ML-r²SCAN+rVV10 with HSE06 band edges predicts that a zinc(0001) coating on Sr-ended strontium zirconate (101) (orthorhombic perovskite type) has an n-type Schottky barrier of 1.76 eV.